V4Ni3P2O18 (R3m) was studied in ML-r2SCAN+U shifted to the HSE06 gap, where its direct absorption onset at α = 1 μm⁻¹ equals 3.38 eV.
Sr4Ta6Al9Zn3Au2 (P3m1) was studied in ML-r2SCAN, where its absorption cross section per unit volume of a small sphere in water from 400 to 700 nm equals 15.1 μm²/μm³.
Gd4NiBiSe2 (P2/m) was studied in ML-r2SCAN+rVV10, where its ρλ figure of merit along the worst transport axis equals 46.6 ×10⁻¹⁶ Ω m².
Within ML-r2SCAN, Cu2Pd3Pt3 (Immm) is found to have a spin polarisation of the current of 9 %.
Within ML-PBEsol, Cs2Ge2Se (R-3m) is found to have a net spin moment of 0.000 μB per atom.
Within ML-r2SCAN, Ca2Ta5NbAg2O13 (Immm) is found to have an absorption cross section per unit volume of a small sphere in water from 700 to 1350 nm of 7.95 μm²/μm³.
TiTaAl (Pnma) was studied in ML-r2SCAN, where its interband ε2 at 0.5 eV equals 66.
Within ML-r2SCAN, DyAuTl (P63/mmc) is found to have a real part of the relative permittivity at 633 nm of -5.9.
Within ML-r2SCAN+rVV10, C4H6ClN3Zn (P2_1/c) is found to have an energy of the next conduction band above the lowest one of 0.00 eV.
Within ML-DD-r2SCANH with spin-orbit coupling, CsBe2CuP3N7 (R3m) is found to have an offset of the lowest direct gap above the band gap computed with DD-r²SCANH of 0.205 eV.
Na3BaLa3 (P-6m2) was studied in ML-r2SCAN, where its elastic modulus (E) equals 18.1 GPa.
Sc6Ti5 (Ibam) was studied in ML-r2SCAN (remark: probably metallic, and in good metals electrons carry most of the heat), where its minimum lattice thermal conductivity equals 0.85 W/(m K).